Q: What does ML-r2SCAN+rVV10 with HSE06 band edges give for LaYO₃(110) deposited on ScF₃(100)?
A: The ΔEv (film relative to the substrate) is 3.47 eV.

Task: estimate the ML-r2SCAN+rVV10 with HSE06 band edges result for BaAu₂O₄(100) deposited on LaGaO₃(100).
Answer: ΔEv (film relative to the substrate) 0.79 eV

Q: What does ML-r2SCAN+rVV10 with HSE06 band edges give for Ba₃P₄(010) deposited on cubic GaN(110)?
A: The ΔEv (film relative to the substrate) is 1.76 eV.

Q: What does ML-r2SCAN+rVV10 with HSE06 band edges give for tetragonal ZrO₂(100) deposited on Gd₃BiO₃(20-1) (remark: 4f levels left out)?
A: The ΔEv (film relative to the substrate) is -5.20 eV.

Q: What does ML-r2SCAN+rVV10 with HSE06 band edges give for Mg₃Sb₂(10-11) deposited on Ge(110), coincidence cell 2?
A: The ΔEv (film relative to the substrate) is -0.28 eV.

Task: estimate the ML-r2SCAN+rVV10 with HSE06 band edges result for GaP(100) deposited on WO₃(001).
Answer: ΔEv (film relative to the substrate) 1.95 eV

Q: What does ML-r2SCAN+rVV10 with HSE06 band edges give for Pc Ag2ZnSiO4(010) on I-42d CuInSe2(101)?
A: The ΔEv (film relative to the substrate) is -1.27 eV.

Q: What does ML-r2SCAN+rVV10 with HSE06 band edges give for TbVO₄(100) deposited on CuGaSe₂(101) (remark: 4f levels left out)?
A: The ΔEv (film relative to the substrate) is -3.46 eV.

Q: What does ML-r2SCAN+rVV10 with HSE06 band edges give for KBr(100) deposited on RbNdSe₂(0001) (remark: 4f levels left out)?
A: The ΔEv (film relative to the substrate) is -3.34 eV.

Q: What does ML-r2SCAN+rVV10 with HSE06 band edges give for Cmcm AgCuS(010) on Fm-3m YN(100)?
A: The ΔEv (film relative to the substrate) is -0.56 eV.

Q: What does ML-r2SCAN+rVV10 with HSE06 band edges give for GaSb(110) deposited on CaCd₂As₂(0001)?
A: The ΔEv (film relative to the substrate) is 0.14 eV.

Q: What does ML-r2SCAN+rVV10 with HSE06 band edges give for InGaO₃(0001) deposited on Sr₄As₂O(001)?
A: The ΔEv (film relative to the substrate) is -3.50 eV.